Estimates for ideal, clean interfaces

CaPtO₃(010)/YVO₄(100) stack by surrogate r²SCAN+rVV10 => interface separation energy 1.18 J/m2
Ga(010) coating on NiSi(111) by surrogate r²SCAN+rVV10 (remark: this method has passed no lab check, and failed one on pairs that react) => work of interfacial separation per unit area 2.37 J/m2
PrOCl(001)/Cu₂CdGeSe₄(001) stack by surrogate r²SCAN+rVV10 => interface separation energy 0.41 J/m2
ThNi₂(101̄1)/VB(001) stack by surrogate r²SCAN+rVV10 => interface separation energy 4.2 J/m2
Pm-3m HfIr3(111) on P-4m2 InGaP2(100) [zincblende (110)] by surrogate r²SCAN+rVV10 (remark: this method failed a lab check: work of separation) => interface separation energy 3.06 J/m2
Cu₃TaS₄(110)/Sr₂Ta₂O₇(010) stack by surrogate r²SCAN+rVV10 => interface separation energy 0.72 J/m2
W₂C(111)/ZrC(100) stack by surrogate r²SCAN+rVV10 => interface separation energy 3.45 J/m2
CrB₄(101)/NiSb₂(010) stack by surrogate r²SCAN+rVV10 => interface separation energy 1.73 J/m2
Zr₅Ge₃(101̄0)/Pd(100) stack by surrogate r²SCAN+rVV10 => interface separation energy 4.96 J/m2
LiGa(100)/NaF(100) stack by surrogate r²SCAN+rVV10 (remark: this method failed a lab check: work of separation) => interface separation energy 0.61 J/m2
V₂C(110)/Nb₅Te₄(110) stack by surrogate r²SCAN+rVV10 => interface separation energy 2.37 J/m2
ThNi₂(0001)/Ru₄Si₃(001) stack by surrogate r²SCAN+rVV10 => interface separation energy 4.13 J/m2